Estimates, from a fitted model

# ML-estimated fundamental gap [eV]; ML-estimated average atomic volume [Å³ per atom]; ML-estimated point of fusion [kelvin]; ML-estimated enthalpy of formation [eV/atom]
Eu0.1Ag2SnHg0.9Se3S | 1.18, 26, 961, -0.32
CoSb₃Si₃ (P2₁) | 0.68, 21, 1011, -0.11
CsTe₀.₈Ge₀.₂Cl₃ (Pm-3m) | 2.22, 33, 688, -1.40
As₂NaS₆Sb | 1.96, 24, 686, -0.39
Se₀.₉₉Te₀.₀₁ | 1.86, 27, 488, 0.03
AgBa₃O₆Pt | 1.45, 16.3, 1668, -1.99
Ba₂.₂₅Sn₀.₇₅Ta₂Se₉ | 1.30, 29, 1273, -1.25
CsAuI2.97Cl0.03 | 1.06, 42, 754, -0.76
Ag₃ScSe₃ | 0.86, 22, 1198, -0.74
Ni₇O₂₄P₆Rb₄ | 4.22, 13.0, 1558, -2.16
Gd₂MgS₄ | 3.13, 24, 1808, -2.14
DyO₆Zn₂ | 4.28, 11.6, 1427, -1.79
NiS₅V₂ | 0.11, 16.3, 1209, -0.86
Cd₀.₂In₀.₈Te₀.₀₇As₀.₉₃ | 0.42, 28, 1119, -0.27
Sb₀.₄₂Bi₀.₅₈SeI | 1.39, 32, 778, -0.33
ErBiMo2O9 | 2.83, 14.3, 1348, -2.27